# Estimates from a network trained on simulations for possibly hypothetical materials

Crystal & Theory & Remark & Separation work [J m-2] \\
\hline
film of R$\bar{3}$m RbHoSe$_{2}$ (0001) on R3m InGaZnO$_{4}$ (11$\bar{2}$0) & ML-r2SCAN+rVV10 & this method failed a lab check & 0.4 \\
film of P6/mmm TaB$_{2}$ (10$\bar{1}$1) on F$\bar{4}$3m GaSb (110) & ML-r2SCAN+rVV10 & this method failed a lab check & 1.2 \\